a-Si0.7Sb0.22Te0.08
functional: ML-r2SCAN with HSE06's shift
remark: a learned potential made the glass; this method failed a lab check
predicted band gap energy by the Tauc method: 0.77 eV

amorphous Si53Se24Te23
functional: ML-r2SCAN with HSE06's shift
remark: a learned potential made the glass; this method failed a lab check
predicted band gap energy by the Tauc method: 1.45 eV

a-Si0.56W0.32Se0.12
functional: ML-r2SCAN with HSE06's shift
remark: a learned potential made the glass; this method failed a lab check
predicted band gap energy by the Tauc method: 2.11 eV

amorphous Al65Ba18Ta17 oxide
functional: ML-r2SCAN with HSE06's shift
remark: a learned potential made the glass; this method failed a lab check
predicted band gap energy by the Tauc method: 5.38 eV

a-Si0.52Mg0.26B0.13Al0.09Ox
functional: ML-r2SCAN with HSE06's shift
remark: a learned potential made the glass; this method failed a lab check
predicted band gap energy by the Tauc method: 6.46 eV

a-Hf0.7Y0.23Sr0.07Ox
functional: ML-r2SCAN with HSE06's shift
remark: a learned potential made the glass; this method failed a lab check
predicted band gap energy by the Tauc method: 5.51 eV

a-Se0.84In0.11Ga0.05
functional: ML-r2SCAN with HSE06's shift
remark: a learned potential made the glass; this method failed a lab check
predicted band gap energy by the Tauc method: 1.28 eV

a-Ti0.74Nb0.26Ox
functional: ML-r2SCAN with HSE06's shift
remark: a learned potential made the glass; this method failed a lab check
predicted band gap energy by the Tauc method: 4.03 eV

a-Hf0.9Ti0.06La0.04Ox
functional: ML-r2SCAN with HSE06's shift
remark: a learned potential made the glass; this method failed a lab check
predicted band gap energy by the Tauc method: 4.61 eV

amorphous hafnium titanium oxynitride (Hf0.72Ti0.28O0.8N0.8)
functional: ML-r2SCAN with HSE06's shift
remark: a learned potential made the glass; this method failed a lab check
predicted band gap energy by the Tauc method: 3.03 eV

a-Si0.73B0.2Sr0.07Ox
functional: ML-r2SCAN with HSE06's shift
remark: a learned potential made the glass; this method failed a lab check
predicted band gap energy by the Tauc method: 7.35 eV

a-B0.56Si0.26Ca0.18Ox
functional: ML-r2SCAN with HSE06's shift
remark: a learned potential made the glass; this method failed a lab check
predicted band gap energy by the Tauc method: 7.13 eV

a-Ta0.62Ti0.33Ga0.05Ox
functional: ML-r2SCAN with HSE06's shift
remark: a learned potential made the glass; this method failed a lab check
predicted band gap energy by the Tauc method: 4.34 eV

amorphous Ge56Si8Te36
functional: ML-r2SCAN with HSE06's shift
remark: a learned potential made the glass; this method failed a lab check
predicted band gap energy by the Tauc method: 0.44 eV

a-W0.55Hf0.26Y0.15Ta0.04Ox
functional: ML-r2SCAN with HSE06's shift
remark: a learned potential made the glass; this method failed a lab check
predicted band gap energy by the Tauc method: 4.25 eV

amorphous hafnium aluminum magnesium oxynitride (Hf0.36Al0.33Mg0.31O0.894N0.421)
functional: ML-r2SCAN with HSE06's shift
remark: a learned potential made the glass; this method failed a lab check
predicted band gap energy by the Tauc method: 4.03 eV